ML estimates for possibly hypothetical materials.

According to ML-r2SCAN, NiAu2Zn intermetallic (P4mm, #99) has an imaginary part of the dielectric function at 633 nm of 14.2.
At the ML-r2SCAN+rVV10 level, the (100) surface of Tl2Te3 (Pnma) shows a direction-averaged surface stress (tensile positive) of 0.27 N/m.
According to ML-r2SCAN+rVV10, the Cu3Au(111)/Y2SiO5(001) interface (remark: this method failed a lab check) has a wetting angle of 116 deg.
According to ML-r2SCAN, Sc2PdGaAl6 (P4mm) has a plasmonic FOM (−Re ε/Im ε) at 633 nm of 0.10.
At the ML-r2SCAN+rVV10 level, LaOF(100) [P4/nmm] on an As2S3(010) [P2_1/c] substrate shows a dipole-induced potential shift at the interface of -0.78 eV.
At the ML-r2SCAN+rVV10 level, amorphous Ge21Se75Te4 (remark: a learned potential made the glass) shows a mean coordination of 2.4.
According to ML-r2SCAN+rVV10, Sr4La2Te3O2 (I4/mmm, #139) has a bandwidth of hyperbolic dispersion of 0.306 eV.
At the ML-r2SCAN level, Hf2Ti2In7Bi3 (P-3m1) shows a plasmonic FOM (−Re ε/Im ε) at 633 nm of 0.13.